Formula	Functional	Remark	Unrelaxed work of separation [J/m²]
Al3Cd deposited on a-Al2O3, interfacial oxygen 4.5 nm⁻²	ML-r2SCAN meta-GGA	a learned potential made the glass	2.69
AuSr deposited on a-SiO2	ML-r2SCAN meta-GGA	a learned potential made the glass	1.84
Mg3Tc deposited on a-Al2O3	ML-r2SCAN meta-GGA	a learned potential made the glass	1.59
WAg deposited on a-Al2O3	ML-r2SCAN meta-GGA	a learned potential made the glass	0.75